Neural-network predictions for real and hypothetical materials (not first-principles results)

a-Ta–Zn–Nb–O (14.4 at.% Ta, 11.4 at.% Zn, 7.7 at.% Nb and 66.6 at.% O)
functional: ML-DFT-r2SCAN
remark: a learned potential made the glass
low-frequency dielectric constant: 18.6

TaNbMo2Ir6Pd6 in P-6m2
functional: ML-vdW-DF-cx
estimated E_g: 0.00 eV